Wherever a method is named below, the value is a machine-learned estimate of what it would give, not a calculation or measurement. Some random noise has been added.

For one B atom in place of a host Si atom at the Ga/Si(110) interface (remark: an idealized interface), the solute segregation energy (energy with the dopant at its preferred interface site less that with it in the semiconductor) expected from ML-r2SCAN is about 0.0 eV.
The ML-r2SCAN value of the best-site segregation energy for an interstitial Ni atom located at the Si(001)/YIr boundary (remark: an idealized interface) is -1.99 eV.
Question: For an interface between Bi (arsenic type) and Si(111) containing Ge occupying one Si site (remark: an idealized interface), what is the segregation energy (minimum dopant energy over interface sites minus its energy within the semiconductor) in ML-r2SCAN? Answer: -0.03 eV.
The ML-r2SCAN prediction for the segregation energy (dopant energy at the best interface site minus that inside the semiconductor) of the Zn_Ge substitutional defect at the Ge(110) face beneath a layer of Cu (remark: an idealized interface) is about -0.7 eV.
Entry for interstitial H at the interface of VGe2 on SiGe(110) (remark: an idealized interface): ML-r2SCAN best-site segregation energy (interface minus semiconductor interior) = -1.5 eV.
Note on the Ag_i defect at the interface between Nb3Rh and SiGe(110) (remark: an idealized interface): bulk-to-interface transfer energy (dopant energy at the best interface site minus that in the semiconductor) with ML-r2SCAN is about -2.43 eV.
